Estimated by a model fitted to DFT

cubic Tl2PtCl6(110)/orthorhombic Sr2Nb2O7(010) junction
functional: surrogate r2SCAN+rVV10
work of separation: 0.2 J/m^2

rhombohedral Ni3S2(10-11)/monoclinic La2Si2O7(001) junction
functional: surrogate r2SCAN+rVV10
remark: this method failed a lab check: work of separation
work of separation: 0.7 J/m^2

orthorhombic Si2CN4(100)/zinc-blende BN(100) junction
functional: surrogate r2SCAN+rVV10
work of separation: 2 J/m^2

hexagonal YGa2(0001)/cubic Lu2Ti2O7(110) junction
functional: surrogate r2SCAN+rVV10
remark: this method failed a lab check: work of separation
work of separation: 1.7 J/m^2

NaCl-type TbN(100)/orthorhombic CoAsS(100) junction
functional: surrogate r2SCAN+rVV10
work of separation: 1.2 J/m^2

Mo(110) on LaGaO3(120)
functional: surrogate r2SCAN+rVV10
remark: this method failed a lab check: a work of adhesion's change between two substrates
work of separation: 1.9 J/m^2

cubic antiperovskite Sr3BiN(110)/cubic BaF2(110) junction
functional: surrogate r2SCAN+rVV10
work of separation: 0.7 J/m^2

cubic Nb3Sn(111)/trigonal La2O3(0001) junction
functional: surrogate r2SCAN+rVV10
remark: this method failed a lab check: work of separation
work of separation: 1.8 J/m^2

Cu3Au-type VIr3(110)/orthorhombic ScGe(001) junction
functional: surrogate r2SCAN+rVV10
work of separation: 4.4 J/m^2

cubic PbTiO3(100)/tetragonal Sr2ZnN2(110) junction
functional: surrogate r2SCAN+rVV10
work of separation: 1.6 J/m^2

cubic ZrMo2(111)/cubic Ge(111) junction
functional: surrogate r2SCAN+rVV10
remark: this method failed a lab check: work of separation
work of separation: 3.1 J/m^2

P63mc GaN(11-20) on P63/mmc K3P(10-10)
functional: surrogate r2SCAN+rVV10
work of separation: 0.8 J/m^2

hexagonal TiSe(10-10)/orthorhombic NbB(010) junction
functional: surrogate r2SCAN+rVV10
work of separation: 2.6 J/m^2

orthorhombic Na2PtO2(010)/cubic CaS(100) junction
functional: surrogate r2SCAN+rVV10
work of separation: 0.7 J/m^2

face-centered cubic Rh(110)/face-centered cubic Al(110) junction
functional: surrogate r2SCAN+rVV10
work of separation: 5.3 J/m^2

antifluorite K2Te(110)/rutile-type CoF2(100) junction
functional: surrogate r2SCAN+rVV10
work of separation: 0.7 J/m^2

cubic Fe(110)/orthorhombic AgCu2PS4(110) junction
functional: surrogate r2SCAN+rVV10
remark: this method failed a lab check: work of separation
work of separation: 2.2 J/m^2

cubic ScPt(110)/cubic GaP(110) junction
functional: surrogate r2SCAN+rVV10
remark: this method failed a lab check: work of separation
work of separation: 1.7 J/m^2

Fm-3m Pd(111) on P63/mmc PdTe(0001)
functional: surrogate r2SCAN+rVV10
work of separation: 2.5 J/m^2

CsCl-type VTc(110)/1T-PtTe2(0001) junction
functional: surrogate r2SCAN+rVV10
work of separation: 2.1 J/m^2

Fm-3m Rh(110) on I4/m Zr5Te4(100)
functional: surrogate r2SCAN+rVV10
work of separation: 3.5 J/m^2

full-Heusler Co2FeAl(111)/cubic LuMg(111) junction
functional: surrogate r2SCAN+rVV10
work of separation: 3.7 J/m^2

Al(111) on ZrSiO4(100)
functional: surrogate r2SCAN+rVV10
remark: this method failed a lab check: a work of adhesion's change between two substrates
work of separation: 0.9 J/m^2

cubic Sc3InN(110)/monoclinic BaBiO3(10-1) junction
functional: surrogate r2SCAN+rVV10
remark: this method failed a lab check: work of separation
work of separation: 4.2 J/m^2

P21/m HfTe3(001) on Cmmm BiTi8O7(010)
functional: surrogate r2SCAN+rVV10
work of separation: 1.3 J/m^2

trigonal Zr5Te6(11-20)/orthorhombic Sr2SnS4(100) junction
functional: surrogate r2SCAN+rVV10
remark: this method failed a lab check: work of separation
work of separation: 1 J/m^2

cubic YH2(110)/rosiaite-type PbSb2O6(10-12) junction
functional: surrogate r2SCAN+rVV10
remark: this method failed a lab check: work of separation
work of separation: 3.1 J/m^2

fcc Cu(111)/cubic MgAg(111) junction
functional: surrogate r2SCAN+rVV10
work of separation: 2.3 J/m^2

monoclinic As2Te3(001)/rhombohedral Sb2TeSe2(0001) junction
functional: surrogate r2SCAN+rVV10
work of separation: 0.3 J/m^2

cubic FeNi3(100)/rhombohedral HgIn(11-20) junction
functional: surrogate r2SCAN+rVV10
work of separation: 2.4 J/m^2

P63/mmc Hf(0001) on Fm-3m NaCl(110)
functional: surrogate r2SCAN+rVV10
remark: this method failed a lab check: work of separation
work of separation: 0.8 J/m^2

Na(110) on Al-terminated LiAlO2(101)
functional: surrogate r2SCAN+rVV10
remark: this method failed a lab check: a work of adhesion's change between two substrates
work of separation: 1.1 J/m^2